Properties predicted by machine learning for materials that may not exist (not first-principles results).

We ran ML-r²SCAN shifted to the HSE06 gap on Y2SnTe4 (space group C2/m, monoclinic) and found that its α_dir(589 nm) is 18.2 per μm. We ran ML-r2SCAN on SrTcF6 (space group Cmcm, orthorhombic) and found that its magnetic moment is 0.000 Bohr magnetons per atom. We ran ML-HSE06 on a (112)-oriented InGaAl2S4 surface (space group I422, tetragonal) (from the bulk band edges) and found that its electron affinity is 3.97 eV. We ran ML-r²SCAN+rVV10 with HSE06 band edges on a Sc monovacancy in MgSc2Ga2O7 (space group Pm, monoclinic) (in the growth that favours it most) (remark: further charges may be stable) and found that its E_f(q = +2, EF = E_VBM) is 3.81 eV.